Every entry in this file is a machine-learned estimate of what the listed functional would return, not a calculated or measured result. Some random noise has been added.

System: Se_Ge–F_Ge in zinc-blende Si0.5Ge0.5 (atomically ordered alloy); functional: surrogate HSE06; binding energy E_b (neutral defects, isolated defects minus complex): 1.47 eV.
Checked the surrogate r2SCAN interface segregation energy (lowest-energy interface site minus semiconductor bulk site) for a-Hf0.5Zr0.5O1.45N0.36 on Si(100) with the palladium interstitial at the interface (remark: an idealized interface; a learned potential made the glass) and got -0.1 eV.
[surrogate HSE06] The pairing energy for neutral defects (positive means attraction) for Ag on Si's site next to Y on Si's site in diamond cubic Si (Fd-3m) is 1.8 eV.
With the surrogate r2SCAN+rVV10 functional, the relaxed separation work for the interface between Nb(110) and LiF(110) containing an amount of carbon equivalent to 0.56 ML (remark: this method failed a lab check: a work of adhesion's change between two substrates) works out to about 0.9 J/m^2.
The value we adopt for the surrogate r2SCAN interfacial work of separation (both surfaces relaxed, impurity retained by the one that binds it more strongly) of Si-terminated La2SiO5(010) coated with Rh(111), with sulfur at 6.5 atoms per nm² at the boundary (remark: not checked against measurements) is 0.07 J/m^2.
Modelling a substitutional beryllium atom at the plane of contact between Re (hcp) and Si(110) (remark: an idealized interface) with surrogate r2SCAN, one finds that the segregation energy (energy change on moving the dopant from inside the semiconductor to its most stable interface site) is -2.77 eV.
The surrogate r2SCAN+rVV10 functional places the relaxed work of separation (impurity left on the energetically preferred surface) for Au(111) bonded to Ti-terminated PbTiO3(100) with 1.5 sulfur atoms per square nanometre in between (remark: this method failed a lab check: a work of adhesion's change between two substrates) at 0.5 J/m^2.
For a defect pair of an antimony-on-germanium substitution and a hydrogen-on-silicon substitution in zinc-blende GeSi (alloy in an ordered configuration), surrogate HSE06 gives the E_bind for neutral pair from neutral constituents (positive means attraction) as 1.9 eV.
Entry for one nitrogen atom in place of a host Ge atom at the boundary between Ge(111) and a film of GdSi2 (remark: an idealized interface): surrogate r2SCAN interfacial segregation energy = -3.6 eV.
The interfacial dopant segregation energy that surrogate r2SCAN assigns to the Ru_i defect placed at the Ag-on-SiGe(100) interface (remark: an idealized interface) is -0.7 eV.
For the E_bind (neutral defects, energy cost of separating the pair) for a Hf–Pd defect pair (Hf_Si–Pd_Si) in zinc blende Si0.5Ge0.5 (long-range-ordered alloy), the surrogate HSE06 value is 0.8 eV.
Within the surrogate HSE06 approximation, the binding energy (positive if they attract) (between neutral defects) for a complex of lanthanum at the silicon position and phosphorus at the germanium position in zinc-blende SiGe (F-43m, No. 216, long-range-ordered alloy) takes the value 2.2 eV.
